AlGaN (68.75% Al)/InGaN (18.75% In) heterostructure (substrate: Al$_{0.625}$Ga$_{0.375}$N(0001)) | ML-HSE06 + SOC (remark: this method failed a lab check) | barrier height for electrons going from Al$_{0.6875}$Ga$_{0.3125}$N to In$_{0.1875}$Ga$_{0.8125}$N -1.41 eV
Hg$_{0.25}$Mg$_{0.75}$S$_{0.375}$Se$_{0.3125}$Te$_{0.3125}$/InAsP (25% P) heterostructure (substrate: GaSb(001)) | ML-HSE06 + SOC (remark: this method failed a lab check) | barrier height for electrons going from Hg$_{0.25}$Mg$_{0.75}$S$_{0.375}$Se$_{0.3125}$Te$_{0.3125}$ to InAs$_{0.75}$P$_{0.25}$ -0.66 eV
InAlSb (25% In)/In$_{0.125}$Al$_{0.6875}$Ga$_{0.1875}$Sb heterostructure (substrate: GaSb(001)) | ML-HSE06 + SOC (remark: this method failed a lab check) | barrier height for electrons going from In$_{0.25}$Al$_{0.75}$Sb to In$_{0.125}$Al$_{0.6875}$Ga$_{0.1875}$Sb 0.01 eV
InAlP (75% In)/SiGe (40.625% Ge) heterostructure (substrate: InP(110)) | ML-HSE06 + SOC (remark: this method failed a lab check) | barrier height for electrons going from In$_{0.75}$Al$_{0.25}$P to Si$_{0.59375}$Ge$_{0.40625}$ -0.50 eV
In$_{0.3125}$Al$_{0.3125}$Ga$_{0.375}$As$_{0.3125}$Sb$_{0.6875}$/InGaAs (87.5% In) heterostructure (substrate: GaSb(001)) | ML-HSE06 + SOC (remark: this method failed a lab check) | barrier height for electrons going from In$_{0.3125}$Al$_{0.3125}$Ga$_{0.375}$As$_{0.3125}$Sb$_{0.6875}$ to In$_{0.875}$Ga$_{0.125}$As -0.82 eV
InAlP (75% In)/In$_{0.6875}$Ga$_{0.3125}$As$_{0.875}$P$_{0.125}$ heterostructure (substrate: In$_{0.0625}$Ga$_{0.9375}$As(001)) | ML-HSE06 + SOC (remark: this method failed a lab check) | barrier height for electrons going from In$_{0.75}$Al$_{0.25}$P to In$_{0.6875}$Ga$_{0.3125}$As$_{0.875}$P$_{0.125}$ -0.66 eV
Al$_{0.5625}$Ga$_{0.4375}$As$_{0.375}$Sb$_{0.625}$/AlSb heterostructure (substrate: InAs(110)) | ML-HSE06 + SOC (remark: this method failed a lab check) | barrier height for electrons going from Al$_{0.5625}$Ga$_{0.4375}$As$_{0.375}$Sb$_{0.625}$ to AlSb 0.28 eV
InAlP (50% In)/AlGaAs (81.25% Al) heterostructure (substrate: GaAs(001)) | ML-HSE06 + SOC (remark: this method failed a lab check) | barrier height for electrons going from In$_{0.5}$Al$_{0.5}$P to Al$_{0.8125}$Ga$_{0.1875}$As 0.10 eV